Formula & Space group & Case & Theory & Remark & Result \\
\hline
La4O8Pt & C2/m & - & ML-r2SCAN & - & direction-averaged coefficient of linear thermal expansion (CLTE) at 300 K 7.0 10⁻⁶/K \\
R-3m BaGeF6(11-20) on Cmc21 Si2N2O(100) & - & - & ML-r2SCAN+rVV10 with HSE06 band edges & - & valence band discontinuity ΔEv (positive if higher in BaGeF6) -2.84 eV \\
F5KRbSb & Cmcm & La dopant on a K site, in the growth limit that most favours this defect & ML-r2SCAN with HSE06 band edges & further charges may be stable & defect formation energy E^f for a mid-gap Fermi level 1.27 eV \\
Li(110) on KBr(001) (rock salt structure) & - & - & ML-r2SCAN+rVV10 with HSE06 band edges & - & Schottky barrier to the conduction band 0.90 eV \\
ordered Cd0.5Zn0.5GeP2 & I-4 & H in an interstitial position & an ML model of the study of a defect (r2SCAN, against HSE06's band edges) & further charges may be stable & ΔHf of the defect at EF = E_VBM + Eg/2 in its most favorable growth limit 1.61 eV \\
TiAl(101)/CaCN2(01-12) stack & - & - & ML-r2SCAN+rVV10 with HSE06 band edges & this method failed a lab check & Schottky barrier to the conduction band 1.83 eV \\
CrLi4Mo3O16Rb4 & P-1 & - & ML-HSE06 & - & predicted band gap Eg 4.38 eV \\
Tm2GeO5 & Pnma & - & ML-r2SCAN+rVV10 & - & formation enthalpy -3.29 eV per atom \\
FeCo2Si on InGaAs2(001) & - & - & ML-r2SCAN & - & areal energy density of the interface 2.08 J/m^2 \\
HfGeO4(001) deposited on tetragonal HfO2(101) & - & - & ML-r2SCAN+rVV10 & this method failed a lab check & work of separation 2.38 J/m^2 \\
zirconium tungsten oxide glass (W/(Zr+W) = 0.44) & - & - & ML-r2SCAN & a learned potential made the glass & static dielectric constant ε0 15.6 \\
La2NiO6Pd & C2/m & - & ML-r2SCAN+U & - & hole effective mass 1.85 m_e \\
Ra5Bi2O2 & P4/mmm & - & ML-HSE06 & - & predicted band gap Eg 0.67 eV \\
O7V2Zn2 & P2_1/c & (10-1) face, from the bulk band edges & ML-r2SCAN & - & E_vac − E_VBM 7.97 eV \\
β-AlIn0.5Ga0.5O3/β-Al0.5In0.25Ga1.25O3 heterojunction, (010) orientation, at the in-plane lattice constant of β-Al1.5In0.5O3 & - & - & an ML model of a dielectric-dependent hybrid with spin–orbit coupling & this method failed a lab check & valence band discontinuity ΔEv (positive if higher in β-AlIn0.5Ga0.5O3) -0.14 eV \\
CuRhTi2Zn2 & I-42d & - & ML-HSE06 & - & formation enthalpy -0.40 eV per atom \\
O6WY2 & Aea2 & (100) face, from the bulk band edges & ML-HSE06 & - & E_vac − E_VBM 7.24 eV \\
ordered Sr0.5Ca0.5La4Si3O13 & P3 & - & ML-r2SCAN & - & formation enthalpy -3.55 eV per atom \\
Al3MgP5Si & P1 & (100) face & ML-r2SCAN & - & E_vac − E_VBM 5.72 eV \\
Ni3La & Pnma & - & ML-r2SCAN & - & shear modulus μ 33.9 GPa \\
NbAs(103)/B(10-11) stack & - & - & ML-r2SCAN+rVV10 with HSE06 band edges & this method failed a lab check & Schottky barrier to the conduction band 1.47 eV \\
Ba4AgAuO6 & Pm & - & ML-r2SCAN & - & CBM effective mass 1.53 m_e \\
1L WSi2N4/VN(100) & - & - & ML-r2SCAN+rVV10 with HSE06 band edges & this method failed a lab check & Schottky barrier to the conduction band 0.68 eV \\
GaLa4Lu6SeTe15 & Cm & - & ML-r2SCAN+D4 & - & K0 41.0 GPa \\